Formula; Space group; System; Functional; Remark; Result
In0.8125Ga0.1875As0.0625P0.9375/Ge on In0.625Al0.375P(001); -; -; ML-HSE06 + spin-orbit coupling; this method failed a lab check; hole barrier from the first layer into the second -0.89 eV
HfNiP; Pnma; hafnium vacancy (Vac_Hf) diffusion, path: the easiest; ML-r2SCAN on a learned potential's paths; -; migration barrier 2.81 eV